{"formula": "V5Zn4Co2B2O21", "sg": "P-1, triclinic", "xc": "ML-r2SCAN+U and HSE06", "εs": 12.1}
{"formula": "RbZnVO4", "sg": "I-4", "xc": "ML-r2SCAN+rVV10", "bulk modulus B0 [GPa]": 37.1}
{"formula": "In(101) on BeAl2O4(101) (olivine structure)", "xc": "ML-r2SCAN+rVV10", "remark": "this method failed a lab check", "W_sep [J/m^2]": 0.71}
{"formula": "a-HfO2 covered by Os3Ti", "xc": "ML-r²SCAN", "remark": "a learned potential made the glass; this method failed a lab check", "WF_eff [eV]": 4.14}
{"formula": "NaBa4Pu3O12", "sg": "C2/m, monoclinic", "xc": "ML-r2SCAN+U and HSE06", "high-frequency relative permittivity": 4.19}
{"formula": "CuMnNiO4", "sg": "P4122, tetragonal", "xc": "ML-HSE06", "predicted E_gap [eV]": 1.37}
{"formula": "La(111) on Pd2Si(0001) (Fe2P structure)", "xc": "ML-r2SCAN+rVV10", "remark": "this method failed a lab check", "W_sep [J/m^2]": 3.04}
{"formula": "MgZnGa2O5", "sg": "P-1", "case": "(10-2) surface", "xc": "ML-r²SCAN", "surface formation energy [J/m^2]": 1.15}
{"formula": "Sc7Zn6Ge2(110) surface", "sg": "Fd-3m, cubic", "xc": "ML-RPBE", "ΔE_OH* (RPBE) [eV]": -2.52}
{"formula": "In8AsP7", "sg": "F-43m", "xc": "ML-r2SCAN, without spin-orbit coupling, over all directions", "conduction-band effective mass [m_0]": 0.073}
{"formula": "a-Ge-Se-In (36 at.% Se and 19 at.% In, balance Ge)", "xc": "ML-r2SCAN with HSE06's shift", "remark": "a learned potential made the glass; this method failed a lab check", "predicted optical band gap Eg from the Tauc plot [eV]": 0.43}
{"formula": "MgSe", "sg": "Pnma", "xc": "ML-r2SCAN+rVV10", "predicted E_gap [eV]": 2.92}
{"formula": "Sn2V3Cr6", "sg": "C2/m, monoclinic", "xc": "ML-r²SCAN", "bulk modulus B0 [GPa]": 89}
{"formula": "VSiSe(PSe4)2", "sg": "P4/mmm, tetragonal", "case": "Si and V on each other's sites, charge: 0", "xc": "ML-r2SCAN+U", "antisite pair formation energy (nearby sites) [eV]": 2.02}
{"formula": "Pm-3m NbIr3(100) on Fm-3m PbSe(100)", "xc": "ML-r2SCAN+rVV10 with HSE06 band edges", "remark": "this method failed a lab check", "Schottky barrier height for electrons [eV]": -0.08}
{"formula": "BaBeSi", "sg": "Pm-3m", "xc": "ML-r²SCAN", "shear elastic modulus [GPa]": 32.4}